Machine-learning estimates, not calculations

crystal  method  remark  work of interfacial separation [J/m²]
cubic LaRu2(100)/spinel MgIn2S4(100)  surrogate r²SCAN+rVV10  this method failed a lab check: work of separation  2.8
TiSi2-type RuAl2(111)/PuBr3-type DyCl3(001)  surrogate r²SCAN+rVV10  -  0.7
Pbam Ru5Si3(110) on P63/mmc Ta2AlC(0001)  surrogate r²SCAN+rVV10  -  5.5
β-TeO3(01-12)/monoclinic Nb2O5(111)  surrogate r²SCAN+rVV10  -  1.2